formula	space group	functional	minimum unscreened plasma energy over polarizations [eV]
BaPd2Ge	I41/amd	ML-r2SCAN+rVV10	1.4
Ca2IrInN	No. 123	ML-r²SCAN	4.8
Si2PdGa3	No. 69	ML-r²SCAN	3.7
TiBi2In	No. 123	ML-r²SCAN	4.2
LaIrZn2	Cmcm	ML-r²SCAN	2.9
Ba2SrPt4Sb3	P-4m2	ML-r2SCAN+rVV10	2.7
Ca3Ga4Pd4	Immm	ML-r²SCAN	3.7
SrBe4Ge6	No. 121	ML-r²SCAN	1.5
Nb6RhSi	No. 65	ML-r²SCAN	3.2
Ti3Nb3Sn2	Immm	ML-r²SCAN	2.5
Sc2Zn3Si4Au	No. 15	ML-r²SCAN	2.4
TaMo	No. 65	ML-r²SCAN	7.1
SrYNiO4	I4mm	ML-r2SCAN+U	0.6
SrAu4B	No. 191	ML-r²SCAN	4.4
Sr3Y9Al8Si16	No. 12	ML-r²SCAN	1.7
LaIr4Si2	No. 136	ML-r²SCAN	2.8
Y3Au4Sn4	No. 71	ML-r²SCAN	2.1
Ta2NbMoTe8	No. 6	ML-r²SCAN	0.8
Mg2Bi7Rh6Se	No. 2	ML-r²SCAN	1.8
BaIn2Sb2	I4/mmm	ML-r²SCAN	1.6
Ti8Cr6Co4Ir9Au	No. 107	ML-r²SCAN	1.1
ZrTa3Ti3As8P2	No. 174	ML-r²SCAN	1.9
YMg4HgPtAu3	No. 115	ML-r²SCAN	5.2
Sr2Sc3Be2In3Rh10	No. 187	ML-r²SCAN	3.0